# Neural-network predictions for possibly hypothetical materials (not calculations)

At the ML-DFT (r2SCAN) level, Ba2PtAuCu (P2_1/m, no. 11) shows a cohesion energy calculated with SO coupling of 3.88 eV/atom.
According to ML-r2SCAN+rVV10, Ba2SbRu2Cl3 (C222_1, no. 20) has a cohesion energy calculated with SO coupling of 4.58 eV/atom.
At the ML-DFT (r2SCAN) level, SrHf2Pt2 (I4/mmm, no. 139) shows a cohesion energy calculated with SO coupling of 5.79 eV/atom.
According to ML-DFT (r2SCAN), Hf5Ta6WC9 (Cmm2, no. 35) has a cohesion energy calculated with SO coupling of 7.65 eV/atom.